Formula, Symmetry, Case, Theory, Remark, Result
Sr2Ge, Pnma, interstitial Sr, ML-r2SCAN with HSE06 band edges, further charges may be stable, transition level above valence band (+1/0) 0.77 eV
CsScGeTe3, #11, -, ML-r2SCAN+rVV10, -, hole mass 0.80 m_e
CaRh2S2O2, #4, "neutral O vacancy, at the O-rich extreme", ML-DFT-r2SCAN, -, formation energy 3.41 eV
Bi-doped Ni at 850 K, -, -, ML-DFT-r2SCAN, -, free energy of segregation to grain boundaries -1.14 eV
amorphous Ho0.6Al0.4O1.5 on 4H-SiC, -, -, ML-r2SCAN with hybrid band edges, a learned potential made the glass; this method failed a lab check; 4f levels left out, electron barrier 0.52 eV
amorphous Ba78Ni22 oxide, -, -, ML-DFT-r2SCAN, a learned potential made the glass, static dielectric constant 16.7
WNiPt, #11, -, ML-DFT-r2SCAN, -, shear modulus 114 GPa
interface of LaGaO3 with K0.5Na0.5NbO3 on a (001) PbZr0.5Ge0.5O3 substrate, -, -, an ML model of a dielectric-dependent hybrid + spin-orbit coupling, this method failed a lab check, electron barrier from the first layer into the second -2.40 eV